| Compound | Symmetry | Case | Theory | Remark | Result |
|---|---|---|---|---|---|
| orthorhombic Eu3SbO7 | Cmcm | - | ML-HSEsol | - | predicted E_gap 3.13 eV |
| monoclinic Y2GeNiO8 | C2 | - | ML-r²SCAN | without LO-TO splitting | ω_max(Γ) 842 cm^-1 |
| orthorhombic CaB4S7 | Pmn21 | Mg at the B position (Mg(B)) | ML-HSE | further charges may be stable | (1+/0) defect level above the top of the valence band 0.46 eV |
| tetragonal MgTa2Nb4Pd | P-4m2 | (110) surface | ML-r²SCAN | - | γ_surf 2.17 J m⁻² |
| tetragonal Ag2MgGeS4 | I-4 | (110) surface | an ML model of the study of adsorption in HSE06 (starting from r2SCAN+rVV10's structures) | - | energy of sulfur adsorption with the Heyd–Scuseria–Ernzerhof (HSE06) functional 0.31 eV |
| orthorhombic SrLaCoO4 | Cmcm | (021) surface | ML-r2SCAN+U | - | γ_surf 1.45 J m⁻² |
| amorphous Hf79Si11Mo10 oxide | - | - | ML-r2SCAN with HSE06's shift | a learned potential made the glass; this method failed a lab check | predicted Tauc optical gap 4.12 eV |
| amorphous Ge48Sb15S37 | - | - | ML-r2SCAN+rVV10 | a learned potential made the glass | density 4.33 g/cm3 |
| amorphous Sr0.8Nb0.2O1.3 on Si | - | - | ML-r2SCAN with hybrid band edges | a learned potential made the glass; this method failed a lab check | conduction band step from Si to Sr0.8Nb0.2O1.3 1.03 eV |
| hexagonal Rh2Zn5 | P63/mmc | (10-10) surface | ML-r2SCAN+rVV10 | - | γ_surf 1.50 J m⁻² |
| triclinic C20H28NiS6 | P-1 | - | ML-r2SCAN+rVV10 | - | predicted E_gap 0.44 eV |
| silicon tantalum oxynitride glass (Si0.5Ta0.5O1.421N0.553) | - | - | an ML model of a learned potential | - | density 5.11 g/cm3 |
| HfGa3 on 6H-SiC(0001) | - | - | ML-r²SCAN | - | interface energy 1.68 J m⁻² |
| c-BN(110) covered by Ag | - | - | ML-r²SCAN | - | interface energy 3.74 J m⁻² |
| RuAl(110) on Li2O(110) (antifluorite structure) | - | - | ML-r2SCAN+rVV10 | this method failed a lab check | interface separation energy 1.34 J m⁻² |
| CaBiSiO4Cl | P2/c | - | ML-r2SCAN+rVV10 | - | hole effective mass mp* 2.34 m_0 |